Mg2O2H2IBr (Cm)
functional: ML-r²SCAN
density: 3.38 g/cm³

IrPt2 (P-3m1)
functional: ML-r²SCAN
density: 19.5 g/cm³

CsRbCl2 (Cmcm)
functional: ML-r²SCAN
density: 3.10 g/cm³

CaO2 (P63/mmc)
functional: ML-r²SCAN
density: 3.06 g/cm³

PbB2Ti2O8 (P-3)
functional: ML-r²SCAN
density: 4.32 g/cm³

Rb4SrGe3Se8 (Fddd)
functional: ML-r²SCAN
density: 3.93 g/cm³

Pu7CeRb16Br48 (P21/c)
functional: ML-r²SCAN+rVV10
density: 4.46 g/cm³

Ca2KCs2Cl7 (I4/mmm)
functional: ML-r²SCAN+rVV10
density: 2.69 g/cm³

C6H12BO4N2Cl (P1)
functional: ML-r²SCAN+rVV10
density: 1.59 g/cm³

InIrBa2N (P4/mmm)
functional: ML-r²SCAN
density: 7.37 g/cm³

Al3CuPN5 (P21)
functional: ML-r²SCAN+rVV10
density: 4.07 g/cm³

Ta3V2CrC (C2/m)
functional: ML-r²SCAN
density: 12.0 g/cm³

Ir5BZn2MgAl (P4mm)
functional: ML-r²SCAN
density: 14.6 g/cm³

RuBiGeO5 (P212121)
functional: ML-r²SCAN+U+rVV10
density: 7.66 g/cm³

Mo13V3 (Amm2)
functional: ML-r²SCAN
density: 9.6 g/cm³

Mg2La6CSe (P21/c)
functional: ML-r²SCAN
density: 5.13 g/cm³

ScRh3Ge2 (Cmcm)
functional: ML-r²SCAN
density: 8.76 g/cm³

Cu2CdGeTe4 (I-42m)
functional: ML-r²SCAN+rVV10
density: 6.05 g/cm³

Sn9CuY2 (P4/mmm)
functional: ML-r²SCAN
density: 7.19 g/cm³

Ba3Ac2H6P6O18 (R-3)
functional: ML-r²SCAN
density: 4.51 g/cm³

Ag4GaSi (C2/m)
functional: ML-r²SCAN
density: 8.62 g/cm³

Mg2Fe3O4 (P63/mmc)
functional: ML-r²SCAN
density: 5.07 g/cm³

Sr7VCr8Fe7P15 (I4/mmm)
functional: ML-r²SCAN
density: 4.75 g/cm³

Mg2GeGa4F (P-6m2)
functional: ML-r²SCAN
density: 4.91 g/cm³